A fitted model's guesses for materials that may not exist (not first-principles results)

At the ML-r2SCAN+U and HSE06 level, rhombohedral chromium cobalt molybdenum oxide (CrCo$_2$MoO$_6$) (space group R3, No. 146) shows a high-frequency dielectric constant ε$_∞$ of 6.40. According to ML-r2SCAN, orthorhombic Cu$_7$SbTi$_4$ (space group I2$_1$2$_1$2$_1$, No. 24) has a mean linear CTE at room temperature of 12.4 ×10⁻⁶ K⁻¹.